We used a machine-learned model to estimate what the named method would give for every value below; these are not calculations or measurements. Some random noise has been added.

What does surrogate r2SCAN give for the interface segregation energy of the YB2 (relaxed from COD 1510853)/Si(001) interface with interstitial Hf (remark: an idealized interface)? about -2.2 eV.
Our surrogate r2SCAN estimate of the bulk-to-interface transfer energy (dopant energy at the best interface site minus that in the semiconductor) for Sc3Si5 on Ge(001) with the N_Ge substitutional defect at the interface (remark: an idealized interface) is -2.88 eV.
Method: surrogate r2SCAN; property: segregation energy (negative when the best interface site is more stable than a site inside the semiconductor); structure: one Mo atom in an interstitial position at the junction of Al and SiGe(001) (remark: an idealized interface); value: about -2.80 eV.
For a system consisting of the F interstitial at an interface site in the amorphous Al2Ti2O7/Si(001) stack (remark: an idealized interface; a learned potential made the glass), the surrogate r2SCAN segregation energy (energy change on moving the dopant from inside the semiconductor to its most stable interface site) is -1.54 eV.
The interface segregation energy obtained with surrogate r2SCAN for the Sb/Si(001) interface with the B interstitial (remark: an idealized interface) is -2.0 eV.
Turning to Sn at a site normally held by Si at the plane of contact between Ir2Si (Co2Si type) and Si(111) (remark: an idealized interface), the surrogate r2SCAN segregation energy (best interface site versus semiconductor bulk, negative values favour pile-up) amounts to -0.45 eV.
For Ga on the Si sublattice at the interface between NiSi2 and Si(110) (remark: an idealized interface), the best-site segregation energy (interface minus semiconductor interior) expected from surrogate r2SCAN is -1.2 eV.
For the WGe2/Si(111) interface with the Cu interstitial (remark: an idealized interface), the segregation energy per dopant atom at the surrogate r2SCAN level of theory is about -1.0 eV.
Based on surrogate r2SCAN, the dopant segregation energy for the Pd_i defect located at the SiGe(110)/YGe boundary (remark: an idealized interface) is estimated at -1.3 eV.
The surrogate r2SCAN prediction for the segregation energy (dopant energy at the best interface site minus that inside the semiconductor) of the YH2/Si(001) heterointerface hosting one Au atom in an interstitial position (remark: an idealized interface) is -1.55 eV.
The surrogate r2SCAN prediction for the dopant segregation energy (positive if the dopant prefers the semiconductor interior to every interface site) of Be at a site normally held by Si placed at the Au3Cu-on-Si(001) interface (remark: an idealized interface) is about -1.5 eV.
Method: surrogate r2SCAN; property: segregation energy; structure: an interstitial Mn atom located at the Si(111)/TiCu2Al boundary (remark: an idealized interface); value: about -2.4 eV.
For the dopant segregation energy for substitutional Ga on the Si site at the junction of LaSe and Si(111) (remark: an idealized interface), the surrogate r2SCAN value is -0.9 eV.
For interstitial Na at the interface between amorphous Dy0.9Si0.1O1.55 and SiGe(001) (remark: an idealized interface; a learned potential made the glass), the energy of segregation (dopant at the optimal interface site minus dopant in the semiconductor) at the surrogate r2SCAN level of theory is -2.88 eV.
Estimated minimum segregation energy (interface minus semiconductor interior, at the most favourable site) for Ru at an interstitial site in the interfacial region of NbGe2/Ge(110) (remark: an idealized interface) (surrogate r2SCAN): about -3.1 eV.
With the surrogate r2SCAN functional, the dopant segregation energy (best interface site relative to the semiconductor interior, negative if the interface is preferred) for substitutional Te on the Si site where Zn meets Si(110) (remark: an idealized interface) works out to -2.3 eV.
Based on surrogate r2SCAN, the interfacial segregation energy for the In_Si substitutional defect in the interfacial region of IrGe/SiGe(110) (remark: an idealized interface) is estimated at -1.1 eV.
Here the bulk-to-interface segregation energy for Zn on a host lattice site placed at the PdGa5-on-Si(001) interface (remark: an idealized interface) is given by surrogate r2SCAN as about -1.6 eV.
